# Approximate values from a learned model for materials that may not exist (not simulated directly)

According to ML-r2SCAN+U and HSE06, Sr2MgScRhS6 (I212121) has a static dielectric constant of 15.1.